Estimates, from a fitted model

# ML-estimated energy gap [electron volts]; ML-estimated high-frequency dielectric constant; ML-estimated heat conductivity [W/mK]; ML-estimated elastic modulus [GPa]
La3GaCuSe6.25S0.75: 1.95, 6.8, 0.82, 73
KHfSe3Cu: 1.11, 7.5, 0.94, 53
HfS1.47Se0.53: 1.67, 7.4, 5.7, 64
GaCd4Zn2NaS8: 2.70, 4.90, 2.10, 55
K4Ba4Mg2Ge5O18: 5.02, 2.95, 1.56, 88
TlSbTe2S6: 1.64, 9.0, 0.73, 31.3
Ca4ZnO5: 5.29, 3.57, 4.81, 175
NaFeSe2: 0.82, 6.8, 2.85, 27.5
Hg6Ge2O7: 2.24, 5.2, 1.36, 55
GdKSe2O6: 4.85, 3.26, 1.55, 49.0
Sr0.4Ca0.6SnN2: 2.14, 6.3, 5.9, 222
FeNdSO: 1.39, 6.2, 2.45, 115
AlPSe4: 2.36, 5.6, 2.11, 28.1
Cs2RbTbCl6: 6.60, 2.52, 0.68, 21.3
Rb0.5Cs0.5Cd4In5Se12: 1.72, 6.0, 0.99, 34.6
Ti3MgLa2O10: 3.41, 4.85, 1.81, 202
PtCs2Br2Cl2: 2.03, 2.78, 0.60, 14.2
SmSbS3: 1.47, 8.8, 0.83, 60
In2Ca3P4: 1.48, 8.8, 2.59, 82
GdC3N4: 3.97, 4.04, 5.9, 76
Tl2Sn0.3Ge0.7As2S6: 1.89, 7.0, 0.60, 30.2
K7AgW3.8Nb0.2O16: 3.49, 2.98, 1.07, 41.3
FeBiSe2.8Te0.2O9: 2.45, 4.49, 1.66, 62
CuZrS2: 1.35, 9.7, 2.02, 90